Crystal & Symmetry & Case & Functional & Remark & Result \\
\hline
InO(ONa) & Pmn21 & - & ML-r2SCAN & - & birefringence 0.089 \\
Ca8CoSi2 & C2/m & - & ML-r2SCAN & - & sound velocity v$_T$ (shear mode) 2.89 km s⁻¹ \\
lithium metaniobate & P2$_1$/m & - & ML-DD-r2SCANH with spin-orbit coupling & - & difference between the lowest direct and fundamental band gaps (E$_{dir}$ − E$_g$) in DD-r2SCANH 0.087 eV \\
DyMnGa$_5$ & P4/mmm & - & ML-r2SCAN & - & root-mean-square Fermi velocity 5.66 ×10⁵ m/s \\
NaGaCu$_2$F$_6$ & P1 & - & ML-r2SCAN & - & Debye temperature θ$_D$ from the average phonon frequency 463 K \\
KHfGeS$_2$F$_3$ & Cm & - & ML-r2SCAN+rVV10 & - & electron density-of-states effective mass 2.22 m₀ \\
ScAlP & P3m1 & - & ML-r2SCAN+rVV10 & - & atomization energy per atom 4.80 eV atom⁻¹ \\
zirconium(IV) oxide & P2$_1$/c & H-on-O substitution, in the growth that favours it most & ML-r2SCAN with HSE06 band edges & further charges may be stable & formation energy at the VBM for charge state -1 6.40 eV \\
BiMg4Al5Te10 & Ibam & - & ML-r2SCAN+rVV10 & - & SOC-corrected formation energy -0.63 eV atom⁻¹ \\
P42/mnm MgH2(110) on Fm-3m BaS(100) & - & - & ML-r2SCAN+rVV10 with HSE06 band edges & - & CBO (MgH$_2$ relative to BaS) 0.87 eV \\
La8Co3Ru & Cm & - & ML-r2SCAN & - & universal anisotropic index 1.92 \\
Sn$_8$Sb & I4/mmm & - & ML-r2SCAN & - & DOS at the Fermi level 0.528 per eV per atom \\
Ba$_3$Sn$_2$As$_4$ & P-1 & - & ML-r2SCAN+rVV10 and r2SCAN & - & electron-polaron binding energy E$_b$ 19 meV \\
Cu$_4$PdRuRh$_2$ & Pmmm & - & ML-r2SCAN & - & colour parameter L* 85.4 \\
ScAg$_3$S$_3$ & R-3 & - & ML-r2SCAN & - & elastic constant C$_{13}$ 47 GPa \\
Ti$_4$Zn$_2$O & C2/m & - & ML-r2SCAN+U & - & ν 0.268 \\
CuCoAuSe$_3$ & C2/m & - & ML-r2SCAN+rVV10 & - & elastic modulus (E) 61 GPa \\
SrMgAuGa$_2$ & Imm2 & - & ML-r2SCAN & - & interband ε$_2$ at 1 eV 19.4 \\
B$_{14}$H$_{13}$NO$_7$ & P2$_1$ & - & ML-r2SCAN+rVV10 & - & gap to the next-higher conduction band 0.02 eV \\
Be$_3$InAsS$_3$ & P-43m & - & ML-HSE06 & - & predicted direct band gap 2.74 eV \\
MgZn4S5 & Imm2 & - & ML-r2SCAN+rVV10 shifted to the HSE06 gap & - & predicted absorption onset relative to the band gap 0.050 eV \\
BaZrSn2 & C2/m & - & ML-r2SCAN+rVV10 & - & reflectance at 633 nm 45.2 % \\
ScNbF6 & Imm2 & - & ML-r2SCAN & - & atomization energy per atom 5.58 eV atom⁻¹ \\
Y4N2O2S & C2/m & - & ML-r2SCAN & - & conduction-band Fröhlich electron–phonon coupling constant 2.00 \\
LaYO$_3$(100)/Li$_2$Se(110) interface & - & - & ML-r2SCAN+rVV10 & - & shortest interfacial contact distance 1.87 Å \\
Hf$_3$C$_2$As & P6$_3$/mmc & - & ML-r2SCAN & - & first (lowest) plasmon energy 20.9 eV \\
Ir$_2$WC & P3 & - & ML-r2SCAN & - & mean atomic volume 12.8 Å³ per atom \\
Ti$_6$NiTe$_2$ & P-62m & - & ML-r2SCAN & - & reflectance at 450 nm 50.2 % \\
SrRh$_5$As$_2$ & Immm & - & ML-r2SCAN & - & average interband dielectric loss factor ε″ over the 800–2500 nm band 39.6 \\
Ca$_2$RuGeO$_6$ & C2/m & - & ML-r2SCAN & - & ν 0.313 \\
CuGa$_2$Se$_4$ & P-3m1 & - & ML-r2SCAN+rVV10 & - & elastic constant C$_{44}$ 11.5 GPa \\
CaHfCd$_2$ & Pnma & - & ML-r2SCAN & - & magnetic moment per atom 0.001 Bohr magnetons per atom \\